Neural-network predictions for materials that may not exist (not calculations):

crystal & symmetry & method & estimated E$_{gap}$ [eV] \\
\hline
orthorhombic Mg$_3$Au$_2$Zn$_9$ & Immm, No. 71 & ML-DFT-r2SCAN & 0.00 \\